Properties predicted by machine learning for known or invented materials:

crystal  symmetry  system  method  remark  result
Zr2Sn  No. 139  (110) face  ML-DFT-r2SCAN  -  surface energy 1.43 J/m2
LaZr2Zn9  No. 166  neutral zinc vacancy (VZn), in the zinc-rich limit  ML-DFT-r2SCAN  -  formation energy 1.27 eV
TaMn6P4  No. 187  -  ML-DFT-r2SCAN  -  formation energy -0.56 eV/atom
a-La27.9Si14.4O32.4N25.4  -  -  ML-r2SCAN+rVV10  a learned potential made the glass  Young's modulus 87 GPa
Ba10Mg5Zn2InRh  P-62m  -  ML-DFT-r2SCAN  -  plasma frequency 1.72 eV
KPHSe3  No. 12  selenium vacancy (VSe)  ML-r2SCAN with HSE06 band edges  further charges may be stable  transition level above valence band (0/-1) 1.82 eV
Ba3TiV2O9  P-3m1  (01-12) surface  ML-DFT-r2SCAN  -  surface energy 0.87 J/m2
In0.0625Al0.9375As0.8125P0.1875/Hg0.1875Zn0.375Mg0.4375S on GaAs(001)  -  -  ML-HSE06 + SOC  this method failed a lab check  hole barrier from the first layer into the second 1.19 eV
a-Al24.4La20.8O29.1N25.8  -  -  ML-r2SCAN with HSE06's shift  a learned potential made the glass; this method failed a lab check  predicted Tauc gap 3.49 eV
crystalline MoTiC2 on amorphous ZrO2  -  -  ML-DFT-r2SCAN  a learned potential made the glass  unrelaxed work of separation 1.48 J/m²
Ti3S  No. 63  -  ML-DFT-r2SCAN  -  resistivity at 300 K 73 μΩ cm
CaBi2Se4  No. 74  selenium vacancy diffusion, ion charge: -2, path: the easiest  ML-HSE06 on a learned potential's paths  -  migration barrier 0.95 eV
InHfS2  No. 166  -  ML-DFT-r2SCAN  -  plasma frequency 4.51 eV
monolayer ZrSe2 supported on 1T-TaSe2  -  -  ML-r2SCAN+rVV10 with HSE06 band edges  this method failed a lab check  electron barrier 0.26 eV
Nb4CN2  No. 10  (001) face  ML-DFT-r2SCAN  -  work function 3.65 eV
amorphous Si58B36Al6 oxide  -  -  ML-r2SCAN+rVV10  a learned potential made the glass  Young's modulus 48.2 GPa